## C3GaO7 (P212121)
ML-r2SCAN+U results
electron density-of-states effective mass: 12.7 m0

## As2 Be3 Ga2 N8 Zn1 (P1, No. 1)
ML-r²SCAN results
electron density-of-states effective mass: 0.35 m0

## C12Na24Ca2N6NiO24 (P-1)
ML-r2SCAN+U+rVV10 results
electron density-of-states effective mass: 6.9 m0

## Br6 Na1 Re1 Tl1 (P-31c, No. 163)
ML-r2SCAN+rVV10 results
electron density-of-states effective mass: 5.5 m0

## S3 Si1 Y1 (P21/c, No. 14)
ML-r²SCAN results
electron density-of-states effective mass: 2.67 m0

## Ge1 Mg1 O8 S2 (C2/m, No. 12)
ML-r²SCAN results
electron density-of-states effective mass: 2.54 m0

## Sr6TeSe5 (C2/m)
ML-r2SCAN+rVV10 results
electron density-of-states effective mass: 0.98 m0

## Ca4GeN4 (P-1)
ML-r²SCAN results
electron density-of-states effective mass: 0.35 m0